Within ML-r2SCAN, BiAlReO₆ (P-31c, trigonal) (at 300 K) is found to have a κL (isotopically pure) of 3 W/(m K).

Within ML-r2SCAN, NaTaMo₂Si₆N₁₂ (P-62m, hexagonal) (temperature: 300) is found to have a lattice contribution to the thermal conductivity at room temperature (directional average, single isotope per element, r2SCAN + BTE) of 83 W/(m K).

Al₂CrTi₂O₈ (Pc, monoclinic) (at 300 K) was studied in ML-r²SCAN+U, where its κL (isotopically pure) equals 9 W/(m K).

Ba₂ZnSbAs (P-3m1, trigonal) was studied in ML-r²SCAN+rVV10, where its lattice contribution to the thermal conductivity at room temperature (directional average, single isotope per element, r2SCAN + BTE) equals 1.9 W/(m K).

Co2Zr5O13 (R3) was studied in ML-r2SCAN, where its lattice contribution to the thermal conductivity at room temperature (directional average, single isotope per element, r2SCAN + BTE) equals 4 W/(m K).

Within ML-r²SCAN+rVV10, Cu4CdZnP16 (P-1) (temperature: 300) is found to have a lattice contribution to the thermal conductivity at room temperature (directional average, single isotope per element, r2SCAN + BTE) of 1.2 W/(m K).

Ni₂PtS₆ (C2/m, monoclinic) (at 300 K) was studied in ML-r²SCAN+rVV10, where its κL (isotopically pure) equals 50 W/(m K).

Within ML-r²SCAN+U, CdGaMoO₄ (R3m, rhombohedral) (at 300 K) is found to have a κL (isotopically pure) of 13 W/(m K).

InAsSeZn (C2/m, monoclinic) (at 300 K) was studied in ML-r²SCAN+rVV10, where its κL (isotopically pure) equals 8 W/(m K).

Cs₂Cd₅SnSe₈ (P3, trigonal) (temperature: 300) was studied in ML-r²SCAN+rVV10, where its lattice contribution to the thermal conductivity at room temperature (directional average, single isotope per element, r2SCAN + BTE) equals 0.4 W/(m K).

MnZnPdF₆ (I4/m, tetragonal) (at 300 K) was studied in ML-r²SCAN+U, where its κL (isotopically pure) equals 3.2 W/(m K).

Within ML-r2SCAN, YAgC2F10 (R-3) (at 300 K) is found to have a κL (isotopically pure) of 0.6 W/(m K).